- Sc6Cr5Au (space group Immm): ML-DFT (r2SCAN) reflectivity at the dip 40.1 %
- EuFe2 (space group Imma): ML-DFT (r2SCAN) elastic modulus c44 27.9 GPa
- ZnBiO4 (space group P2/c), temp. 300 K: ML-DFT (r2SCAN) lattice thermal conductivity of a polycrystal with 100 nm grains 2.89 W m-1 K-1
- K3HSe2O8 (space group C2/m): ML-DFT (r2SCAN) estimated hydrostatic deformation potential of the lowest direct gap (dE/d ln V) -1.42 eV
- PtPd2Zn (space group I4/mmm): ML-DFT (r2SCAN) vm 2.30 km/s
- DySi2SbPt7 (space group Pm): ML-DFT (r2SCAN) reflectivity at the dip 49.0 %
- BaSn2CaPt (space group P4/mmm): ML-DFT (r2SCAN) r.m.s. Fermi speed 5.15 ×10⁵ m/s
- C10H12N4O2STi (space group C2): ML-r2SCAN + spin-orbit coupling r2SCAN+SOC band gap 2.30 eV
- CuZn2GaSe4 (space group P21): ML-r2SCAN+rVV10 and r2SCAN largest longitudinal piezoelectric modulus d 0.5 pC/N
- I-42m Cu2CdSiTe4(001) on F-43m GaSb(100), fit 2: ML-r2SCAN+rVV10 interfacial dipole shift -0.31 eV
- Na2RuH5 (space group Pnma): ML-r2SCAN shifted to the HSE06 gap birefringence Δn at long wavelengths 0.173
- Sc4Zn4Cu2PdO13 (space group Pna21): ML-DFT (r2SCAN) mdh* 6.0 m_e